Estimates for ideal, clean interfaces

When the cubic ScAl₃(110)/hexagonal ZnO(112̄0) interface is calculated with ML-predicted r2SCAN+rVV10 (remark: this method failed a lab check: work of separation), the work of separation is 2.12 J/m².
When the tetragonal WB(001)/fcc Th(100) interface is calculated with ML-predicted r2SCAN+rVV10, the work of separation is 3.59 J/m².
When the cubic DyH₂(110)/rhombohedral ZnTiO₃(0001) interface is calculated with ML-predicted r2SCAN+rVV10 (remark: this method failed a lab check: work of separation), the work of separation is 1.76 J/m².
When the cubic ScSb(100)/monoclinic ZrSe₃(001) interface is calculated with ML-predicted r2SCAN+rVV10 (remark: this method failed a lab check: work of separation), the work of separation is 0.32 J/m².
When the rutile IrO₂(100)/rutile RuO₂(101) interface is calculated with ML-predicted r2SCAN+rVV10, the work of separation is 3.29 J/m².
When the B2 YAg(111)/trigonal HfTe₂(0001) interface is calculated with ML-predicted r2SCAN+rVV10, the work of separation is 1.36 J/m².
When the tetragonal WSi₂(001)/cubic PbSe(110) interface is calculated with ML-predicted r2SCAN+rVV10 (remark: this method failed a lab check: work of separation), the work of separation is 1.3 J/m².
We ran ML-predicted r2SCAN+rVV10 on the TiSi₂(111) [Fddd]/tetragonal Sn(110) interface and found that its work of separation is 1.41 J/m².
When the orthorhombic SrRuO₃(100)/hexagonal V₂AlC(0001) interface is calculated with ML-predicted r2SCAN+rVV10, the work of separation is 3.65 J/m².
When Ti(0001)/Y₂Si₂O₇(110) is calculated with ML-predicted r2SCAN+rVV10 (remark: this method failed a lab check: a work of adhesion's change between two substrates), the work of separation is 1.86 J/m².
We ran ML-predicted r2SCAN+rVV10 on Fm-3m Cu(110) on Pnma P2O5(100) (remark: this method failed a lab check: work of separation) and found that its work of separation is 0.4 J/m².
We ran ML-predicted r2SCAN+rVV10 on the hexagonal V₂AlC(0001)/monoclinic Zn₂V₂O₇(110) interface (remark: this method failed a lab check: work of separation) and found that its work of separation is 3.29 J/m².
We ran ML-predicted r2SCAN+rVV10 on the spinel MgIn₂S₄(100)/tetragonal Ba₄Sb₂O(001) interface and found that its work of separation is 0.99 J/m².
When the tetragonal PtS(112)/trigonal SrMg₂Sb₂(0001) interface is calculated with ML-predicted r2SCAN+rVV10, the work of separation is 2.07 J/m².
We ran ML-predicted r2SCAN+rVV10 on the cubic BAs(110)/trigonal MgBr₂(0001) interface and found that its work of separation is 0.23 J/m².
We ran ML-predicted r2SCAN+rVV10 on Pnnm PtGe2(010) on Pnma LaAsTe(001) (remark: this method failed a lab check: work of separation) and found that its work of separation is 1.11 J/m².
When the hexagonal Co(101̄0)/monoclinic Co₂Al₉(101) interface is calculated with ML-predicted r2SCAN+rVV10, the work of separation is 3.82 J/m².
When the α-Pa(110)/tetragonal HfSiS(001) interface is calculated with ML-predicted r2SCAN+rVV10, the work of separation is 1.92 J/m².
We ran ML-predicted r2SCAN+rVV10 on the monoclinic AlNbO₄(110)/orthorhombic K₂Se₃(100) interface and found that its work of separation is 0.78 J/m².
When the orthorhombic IrSi(010)/wurtz-stannite Cu₂ZnSiS₄(010) interface is calculated with ML-predicted r2SCAN+rVV10 (remark: this method failed a lab check: work of separation), the work of separation is 1.21 J/m².
We ran ML-predicted r2SCAN+rVV10 on the hexagonal Ta₂GaC(0001)/cubic MgPd(110) interface and found that its work of separation is 3.5 J/m².
We ran ML-predicted r2SCAN+rVV10 on the cubic Y₂Ti₂O₇(100)/tetragonal RbAlF₄(001) interface and found that its work of separation is 0.34 J/m².
When the orthorhombic V₃B₄(110)/rhombohedral RbLaSe₂(101̄4) interface is calculated with ML-predicted r2SCAN+rVV10 (remark: this method failed a lab check: work of separation), the work of separation is 1.05 J/m².
When Fd-3m LaRh2(110) on R-3m Bi(01-12) is calculated with ML-predicted r2SCAN+rVV10, the work of separation is 2.28 J/m².